Surrogate-model predictions

| Compound | Space group | Case | Functional | Result |
|---|---|---|---|---|
| 4H-CSi | - | Cl$_{\mathrm{C}}$-Cl$_{\mathrm{i}}$ complex | ML-estimated HSE | E$_b$ (Cl$_{\mathrm{C}}$ (q = 0) + Cl$_{\mathrm{i}}$ (q = -1) ⇌ (Cl$_{\mathrm{C}}$–Cl$_{\mathrm{i}}$) (q = -1), isolated defects minus complex) 1.29 eV |
| polar orthorhombic HfO$_2$ | Pca2$_1$ | V$_{\mathrm{Hf}}$-mediated Fe$_{\mathrm{Hf}}$ diffusion, 5- charge state | ML-estimated HSE | migration barrier 2.49 eV |